Machine-learning estimates, not calculations

crystal  symmetry  case  theory  remark  result
InGaZnO4  P2/m  Lu on Ga's site next to Sc on In's site, an ordered alloy  ML-HSE06  shallow levels aren't counted  (0/+) defect level above the top of the valence band 0.15 eV
2H-molybdenum(IV) sulfide  -  Ga–Co defect pair (Ga_{Mo}–Coᵢ)  ML-estimated HSE06  -  binding energy of the complex for Fermi level in the middle of the gap (isolated defects minus complex) 1.17 eV
monoclinic zirconium oxide  P2₁/c  F–Na defect pair (Fᵢ–Naᵢ)  ML-HSE06  shallow levels aren't counted  (0/+) defect level below the bottom of the conduction band 4.1 eV
rutile titania  -  Mg–S defect pair (Mg_{Ti}–S_{O})  surrogate HSE06  shallow levels aren't counted  (2-/0) defect level above the top of the valence band 1.68 eV